Properties predicted by machine learning (not first-principles results)

Compound & Functional & Remark & ε$_s$ \\
\hline
amorphous Si80Cu20 oxide & ML-DFT (r2SCAN) & a learned potential made the glass & 4.60 \\
a-La$_2$O$_3$–ZrO$_2$ (50.4 mol% La$_2$O$_3$, 49.6 mol% ZrO$_2$) & ML-DFT (r2SCAN) & a learned potential made the glass & 25.6 \\
a-K$_7$As$_8$S$_{85}$ (at.%) & ML-DFT (r2SCAN) & a learned potential made the glass & 5.99 \\
a-WO$_3$–HfO$_2$–ZrO$_2$ (63 mol% WO$_3$, 30 mol% HfO$_2$, 7 mol% ZrO$_2$) & ML-DFT (r2SCAN) & a learned potential made the glass & 11.5 \\
a-Ge$_{19}$P$_{33}$Se$_{48}$ (at.%) & ML-DFT (r2SCAN) & a learned potential made the glass & 10.0 \\
a-HfO$_2$–Y$_2$O$_3$–GeO$_2$ (46.4 mol% HfO$_2$, 19 mol% Y$_2$O$_3$, 34.5 mol% GeO$_2$) & ML-DFT (r2SCAN) & a learned potential made the glass & 15.5 \\
amorphous Zn58Sn34B8 oxide & ML-DFT (r2SCAN) & a learned potential made the glass & 13.7 \\
amorphous Ta67Ge20W13 oxide & ML-DFT (r2SCAN) & a learned potential made the glass & 14.6 \\
a-HfO$_2$-TiO$_2$-ZrO$_2$ (molar ratio 39:38:23) & ML-DFT (r2SCAN) & a learned potential made the glass & 23.5 \\
a-SiO$_2$–HfO$_2$–Na$_2$O (61.7 mol% SiO$_2$, 31.9 mol% HfO$_2$, 6.4 mol% Na$_2$O) & ML-DFT (r2SCAN) & a learned potential made the glass & 7.35 \\
amorphous Si79B12Al9 oxide & ML-DFT (r2SCAN) & a learned potential made the glass & 3.88 \\
a-ZrO$_2$–SiO$_2$–Al$_2$O$_3$–TiO$_2$ (63.4 mol% ZrO$_2$, 22.6 mol% SiO$_2$, 7.5 mol% Al$_2$O$_3$, 6.5 mol% TiO$_2$) & ML-DFT (r2SCAN) & a learned potential made the glass & 15.9 \\